{"formula": "BWO (Bi2WO6)", "sg": "P2/c, no. 13", "case": "N_O defect", "xc": "ML-DD-RSH-CAM", "remark": "further charges may be stable", "transition level above valence band (0/-1) [eV]": 1.61}
{"formula": "Ac2Na2O2TeSe", "sg": "P4mm, no. 99", "case": "v_Se defect", "xc": "ML-r²SCAN with HSE06 band edges", "remark": "further charges may be stable", "transition level above valence band (0/-1) [eV]": 3.16}
{"formula": "Zn5TeS4", "sg": "I-4m2, no. 119", "case": "v_Zn defect", "xc": "ML-HSE06 hybrid DFT", "remark": "further charges may be stable", "transition level above valence band (0/-1) [eV]": 0.42}
{"formula": "Li2O2", "sg": "P-62m", "case": "Ni on O's site", "xc": "ML-HSE06 hybrid DFT", "remark": "further charges may be stable", "transition level above valence band (0/-1) [eV]": 3.33}
{"formula": "Mg2GeSe4", "sg": "Pnma, no. 62", "case": "Ni_Ge defect", "xc": "ML-r²SCAN with HSE06 band edges", "remark": "further charges may be stable", "transition level above valence band (0/-1) [eV]": 0.96}
{"formula": "HgZnSe2", "sg": "Pna21, no. 33", "case": "Ir_Zn defect", "xc": "ML-HSE06 hybrid DFT", "remark": "further charges may be stable", "transition level above valence band (0/-1) [eV]": 1.15}
{"formula": "NaCoGe2O6", "sg": "P-31m", "case": "interstitial Na", "xc": "ML-HSE06 hybrid DFT", "remark": "further charges may be stable", "transition level above valence band (0/-1) [eV]": 4.38}
{"formula": "Nb2Pd3Se8", "sg": "Pbam, no. 55", "case": "Pd_Nb defect", "xc": "ML-HSE06 hybrid DFT", "remark": "further charges may be stable", "transition level above valence band (0/-1) [eV]": 0.77}
{"formula": "cadmium tetraphosphide (CdP4)", "sg": "P21/c, no. 14", "case": "Ge_P defect", "xc": "ML-r²SCAN with HSE06 band edges", "remark": "further charges may be stable", "transition level above valence band (0/-1) [eV]": 0.00}
{"formula": "Si3As2", "sg": "P63/mmc, no. 194", "case": "Ni_As defect", "xc": "ML-r²SCAN with HSE06 band edges", "remark": "further charges may be stable", "transition level above valence band (0/-1) [eV]": 0.58}
{"formula": "Ca2GeO4", "sg": "I4/mmm", "case": "interstitial Ge", "xc": "ML-HSE06 hybrid DFT", "remark": "further charges may be stable", "transition level above valence band (0/-1) [eV]": 3.79}
{"formula": "Na3Mg6Sc(PO4)6", "sg": "R-3c, no. 167", "case": "Li_Na defect", "xc": "ML-HSE06 hybrid DFT", "remark": "further charges may be stable", "transition level above valence band (0/-1) [eV]": 5.29}
{"formula": "Sr3MgPtO6", "sg": "R-3c", "case": "Cl on O's site", "xc": "ML-r²SCAN with HSE06 band edges", "remark": "further charges may be stable", "transition level above valence band (0/-1) [eV]": 2.83}
{"formula": "LaB7C3N4", "sg": "P63/m, no. 176", "case": "Mo_N defect", "xc": "ML-HSE06 hybrid DFT", "remark": "further charges may be stable", "transition level above valence band (0/-1) [eV]": 1.63}
{"formula": "YSbO4", "sg": "P2/c, no. 13", "case": "W_Sb defect", "xc": "ML-r²SCAN with HSE06 band edges", "remark": "further charges may be stable", "transition level above valence band (0/-1) [eV]": 4.49}
{"formula": "Ag2HgSO4", "sg": "P1, no. 1", "case": "v_Hg defect", "xc": "ML-HSE06 hybrid DFT", "remark": "further charges may be stable", "transition level above valence band (0/-1) [eV]": 0.70}
{"formula": "Ge7O25", "sg": "P1, no. 1", "case": "In_Ge defect", "xc": "ML-r²SCAN with HSE06 band edges", "remark": "further charges may be stable", "transition level above valence band (0/-1) [eV]": 1.76}
{"formula": "Ag2MgSiTeSe3", "sg": "Cm", "case": "Ag vacancy", "xc": "ML-HSE06 hybrid DFT", "remark": "further charges may be stable", "transition level above valence band (0/-1) [eV]": 0.09}
{"formula": "AlInGa2P4", "sg": "P-43m, no. 215", "case": "Pd_Ga defect", "xc": "ML-HSE06 hybrid DFT", "remark": "further charges may be stable", "transition level above valence band (0/-1) [eV]": 0.79}
{"formula": "bismuth trioxide (Bi2O3)", "sg": "Pccn, no. 56", "case": "Pb_Bi defect", "xc": "ML-r²SCAN with HSE06 band edges", "remark": "further charges may be stable", "transition level above valence band (0/-1) [eV]": 0.83}
{"formula": "GaAsSe", "sg": "P3m1, no. 156", "case": "v_As defect", "xc": "ML-r²SCAN+rVV10 with HSE06 band edges", "remark": "further charges may be stable", "transition level above valence band (0/-1) [eV]": 0.27}
{"formula": "LiMgInF6", "sg": "P321", "case": "interstitial F", "xc": "ML-HSE06 hybrid DFT", "remark": "further charges may be stable", "transition level above valence band (0/-1) [eV]": 2.91}
{"formula": "YRh(BO3)2", "sg": "R32, no. 155", "case": "C_O defect", "xc": "ML-HSE06 hybrid DFT", "remark": "further charges may be stable", "transition level above valence band (0/-1) [eV]": 2.32}
{"formula": "Cs3NpBr6", "sg": "P21/c, no. 14", "case": "Se_Br defect", "xc": "ML-r²SCAN+rVV10 with HSE06 band edges", "remark": "further charges may be stable", "transition level above valence band (0/-1) [eV]": 1.60}
{"formula": "aluminium carbide (Al4C3)", "sg": "R-3m, no. 166", "case": "Mg_Al defect", "xc": "ML-DD-RSH-CAM", "remark": "further charges may be stable", "transition level above valence band (0/-1) [eV]": 0.09}
{"formula": "AgBiSCl2", "sg": "Cmcm, no. 63", "case": "N_S defect", "xc": "ML-HSE06 hybrid DFT", "remark": "further charges may be stable", "transition level above valence band (0/-1) [eV]": 0.44}
{"formula": "CaMgGe", "sg": "Pnma, no. 62", "case": "H_i defect", "xc": "ML-HSE06 hybrid DFT", "remark": "further charges may be stable", "transition level above valence band (0/-1) [eV]": 0.00}
{"formula": "boron monophosphide (BP)", "sg": "F-43m, no. 216", "case": "C_P defect", "xc": "ML-r²SCAN with HSE06 band edges", "remark": "further charges may be stable", "transition level above valence band (0/-1) [eV]": 0.10}
{"formula": "Bi2Si3O9", "sg": "P63/m, no. 176", "case": "Pb_Bi defect", "xc": "ML-r²SCAN with HSE06 band edges", "remark": "further charges may be stable", "transition level above valence band (0/-1) [eV]": 1.32}
{"formula": "BiOF", "sg": "R-3m", "case": "O vacancy", "xc": "ML-HSE06 hybrid DFT", "remark": "further charges may be stable", "transition level above valence band (0/-1) [eV]": 3.64}
{"formula": "In7GaO12", "sg": "C2/c, no. 15", "case": "F_O defect", "xc": "ML-r²SCAN with HSE06 band edges", "remark": "further charges may be stable", "transition level above valence band (0/-1) [eV]": 3.15}
{"formula": "ZnSnAsP", "sg": "I212121", "case": "Sb on Sn's site", "xc": "ML-r²SCAN with HSE06 band edges", "remark": "further charges may be stable", "transition level above valence band (0/-1) [eV]": 1.31}